melt-quenched amorphous Te-Ba-Ag (30 at.% Ba and 25 at.% Ag, balance Te) | ML-r2SCAN with HSE06's shift (remark: a learned potential made the glass; this method failed a lab check) | predicted Tauc gap 1.73 eV
melt-quenched amorphous ScZrON (38.8 at.% Sc, 2.9 at.% Zr, 46.6 at.% O and 11.7 at.% N) | ML-r2SCAN with HSE06's shift (remark: a learned potential made the glass; this method failed a lab check) | predicted Tauc gap 3.81 eV
melt-quenched amorphous ZrLaON (24.8 at.% Zr, 15.2 at.% La, 34.8 at.% O and 25.2 at.% N) | ML-r2SCAN with HSE06's shift (remark: a learned potential made the glass; this method failed a lab check) | predicted Tauc gap 3.12 eV
melt-quenched amorphous Te-Ag-Ge (33 at.% Ag and 25 at.% Ge, balance Te) | ML-r2SCAN with HSE06's shift (remark: a learned potential made the glass; this method failed a lab check) | predicted Tauc gap 0.45 eV
melt-quenched amorphous tin silicon aluminum oxide (Si/(Sn+Si+Al) = 0.21, Al/(Sn+Si+Al) = 0.16) | ML-r2SCAN with HSE06's shift (remark: a learned potential made the glass; this method failed a lab check) | predicted Tauc gap 2.96 eV
melt-quenched amorphous yttrium strontium zinc oxide (Sr/(Y+Sr+Zn) = 0.42, Zn/(Y+Sr+Zn) = 0.06) | ML-r2SCAN with HSE06's shift (remark: a learned potential made the glass; this method failed a lab check) | predicted Tauc gap 4.41 eV
melt-quenched amorphous MgSiON (38.8 at.% Mg, 10.3 at.% Si, 33.6 at.% O and 17.3 at.% N) | ML-r2SCAN with HSE06's shift (remark: a learned potential made the glass; this method failed a lab check) | predicted Tauc gap 3.67 eV
melt-quenched amorphous bismuth lead tantalum oxide (Pb/(Bi+Pb+Ta) = 0.34, Ta/(Bi+Pb+Ta) = 0.27) | ML-r2SCAN with HSE06's shift (remark: a learned potential made the glass; this method failed a lab check) | predicted Tauc gap 3.40 eV
amorphous Ge72Zr13Ta9Bi6 oxide | ML-r2SCAN with HSE06's shift (remark: a learned potential made the glass; this method failed a lab check) | predicted Tauc gap 4.95 eV
amorphous Si74B26 oxynitride with 29% N | ML-r2SCAN with HSE06's shift (remark: a learned potential made the glass; this method failed a lab check) | predicted Tauc gap 5.52 eV
melt-quenched amorphous P-S (22 at.% S, balance P) | ML-r2SCAN with HSE06's shift (remark: a learned potential made the glass; this method failed a lab check) | predicted Tauc gap 1.65 eV
melt-quenched amorphous SiAlON (28.9 at.% Si, 11.3 at.% Al, 29.9 at.% O and 29.9 at.% N) | ML-r2SCAN with HSE06's shift (remark: a learned potential made the glass; this method failed a lab check) | predicted Tauc gap 5.18 eV